Values estimated by a neural network for materials that may not exist:

formula	symmetry	case	method	remark	result
CrHf/a-HfO₂ stack	-	-	ML-DFT (r2SCAN)	a learned potential made the glass; this method failed a lab check	effective work function 3.55 eV
largely disordered HfPt/a-HfO₂ stack	-	-	ML-DFT (r2SCAN)	a learned potential made the glass	unrelaxed work of separation 4.10 J/m²
Ti₂Ga on top of BAs(110)	-	-	ML-DFT (r2SCAN)	-	interface energy 0.55 J/m²
LaIn₅Pt₃Rb	Pmmn	(103) slab	ML-r2SCAN+rVV10	-	work function 3.46 eV